At the ML-r2SCAN level, the (211) surface of HfIn2Ga3Si2 [Fm-3m] shows a work function of 4.21 eV.

At the ML-r²SCAN+U level, NiAs2O7 [P2_1, monoclinic] (at 300 K) shows an isotopically pure lattice thermal conductivity of 5.4 W/(m K).

According to ML-r²SCAN with hybrid band edges, the a-Ga0.8Hf0.2O1.6/SiGe heterojunction (remark: a learned potential made the glass; this method failed a lab check) has an electron barrier of 0.27 eV.

At the ML-r2SCAN level, HgCd4S5 [I-4] shows a mean lattice thermal conductivity with one isotope of each element at 300 K by the Boltzmann equation in r2SCAN of 2.29 W/(m K).

At the ML-HSE06 level, Cu2Ga2AlO5(OH) [P2_1/m, monoclinic] shows an estimated band gap of 3.42 eV.

At the ML-r²SCAN+rVV10 level, Si25.5Al8B1.4O65.1 glass (remark: a learned potential made the glass) shows a Young's modulus of 72 GPa.

At the ML-r2SCAN level, Y6PtSe2S3 [C2/m, monoclinic] shows a bulk modulus of 83 GPa.

According to ML-r²SCAN+rVV10, the (11-23) surface of SrCdS2 [R-3m] has a surface energy of 0.57 J/m2.